However they are worded, all statements below give machine-learned estimates of the named method's results, not calculations or measurements. Some random noise has been added.

For the binding energy of the complex (energy released on pairing) for neutral defects of Ba on Si's site next to interstitial B in diamond cubic Si (Fd-3m), ML-predicted DFT-HSE06 yields about 3.2 eV.
For a defect pair of a Ni dopant on a Ge site and a Sr dopant on a Si site in zinc-blende SiGe (ordered alloy), we find the ML-predicted DFT-HSE06 Eb (neutral defects, energy released on pairing) to be 1.6 eV.
Question: For a scandium–bromine defect pair (Sc(Si)–Br(Si)) in silicon-I, what is the association energy (neutral pair from neutral constituents, positive = bound) in ML-predicted DFT-HSE06? Answer: about 2.6 eV.
The predicted binding energy (positive means attraction) for neutral defects for an As–Zn defect pair (As_Ge–Zn_i) in zincblende SiGe (ordered alloy), using ML-predicted DFT-HSE06, is 0.4 eV.
According to ML-predicted DFT-HSE06, the binding energy Eb for neutral defects (energy released on pairing) for interstitial Al next to interstitial Zr in zinc-blende SiGe (F-43m, an ordered alloy) equals 1.10 eV.
Going by ML-predicted DFT-HSE06, the stepwise interstitial binding energy for one Ti atom in an interstitial position trapped by a single SeV defect in Si-I (remark: all defects neutral) should be 2.7 eV.
With exchange and correlation described by ML-predicted DFT-HSE06, the E_bind (> 0 is attractive) for neutral pair from neutral constituents for a vacancy of Si next to interstitial Fe in diamond cubic Si (Fd-3m) is 3.65 eV.
With ML-predicted DFT-HSE06, the E_bind (neutral pair from neutral constituents, positive = bound) for the lanthanum-indium pair (La_{Si}–In_{Si}) in zincblende Si0.5Ge0.5 (ordered alloy phase) is about 0.60 eV.
For the Feᵢ–Ta_Si pair in diamond cubic Si, the binding energy (positive if they attract) (between neutral defects) at the ML-predicted DFT-HSE06 level of theory is 1.6 eV.
Question: For a monovacancy with two As and two Be substituted in its first shell in Si, what is the total binding energy (energy released on assembling the neutral cluster from isolated neutral defects) in ML-predicted DFT-HSE06? Answer: 7.0 eV.
